## monoclinic C10H13BrN2O4 (space group P2_1, #4), (0 0 1) facet
ML-RPBE results
adsorption energy of atomic oxygen at the GGA-RPBE level: 2.6 eV

## rhombohedral CaIn2As2 (space group R-3m, #166), (11-26) facet
ML-RPBE results
OH adsorption energy (RPBE): -0.5 eV

## tetragonal HgIn2GeP4 (space group P-42m, #111), (1 0 2) facet
ML-r²SCAN results
r2SCAN-calculated adsorption energy E_ads for NH3: -1.1 eV

## monoclinic K2TlUSe4 (space group P2/m, #10), (1 0 -1) facet
an ML model of the study of adsorption in HSE06+D4 (starting from r2SCAN+rVV10's structures) results
HSE06+D4 adsorption energy of sulfur: 0.2 eV

## rhombohedral Mn3FeCo4Sb2 (space group R-3m, #166), (10-17) facet
ML-r²SCAN results
E_ads(O) from r2SCAN: -1.1 eV

## hexagonal CsBeP (space group P6_3/mmc, #194), (10-10) facet
ML-RPBE results
adsorption energy of atomic hydrogen at the GGA-RPBE level: 0.3 eV

## orthorhombic NbMoBN (space group Cmcm, #63), (1 0 0) facet
an ML model of the study of adsorption in HSE06 (starting from r2SCAN+rVV10's structures) results
CO adsorption energy (HSE06): -1.9 eV

## Eu3Al3S3O4 (space group P4/mmm), (001) surface
ML-RPBE results
adsorption energy of atomic hydrogen at the GGA-RPBE level: 0.3 eV

## orthorhombic Sr4MnTiO8 (space group Cmmm, #65), (1 1 1) facet
ML-r²SCAN results
E_ads(F) from r2SCAN: -0.6 eV

## hexagonal LaFeCo3B (space group P6/mmm, #191), (21-30) facet
an ML model of the study of adsorption in HSE06 (starting from r2SCAN's structures) results
hybrid-DFT (HSE06) adsorption energy for *O: -1.9 eV

## CeY2I2 (space group R-3m), (0001) surface
ML-RPBE results
adsorption energy of atomic nitrogen at the GGA-RPBE level: -1.0 eV

## Zr2Ni2Zn3 (space group C2/m), (100) surface
an ML model of the study of adsorption in HSE06 (starting from r2SCAN+rVV10's structures) results
hybrid-DFT (HSE06) adsorption energy for *H: -0.9 eV

## hexagonal CoGe (cobalt monogermanide) (space group P6/mmm, #191), (11-20) facet
ML-RPBE results
adsorption energy of atomic nitrogen at the GGA-RPBE level: 0.3 eV

## MgTiSb2O8 (space group Immm), (121) surface
ML-RPBE results
CO adsorption energy (RPBE): -0.6 eV

## tetragonal LaZr2Mn6TePd6 (space group P4/mmm, #123), (1 1 0) facet
ML-RPBE results
adsorption energy of atomic nitrogen at the GGA-RPBE level: -1.4 eV

## In7Sn5 (space group Pmm2), (100) surface
an ML model of the study of adsorption in HSE06 (starting from r2SCAN's structures) results
HCOO adsorption energy (HSE06): -0.9 eV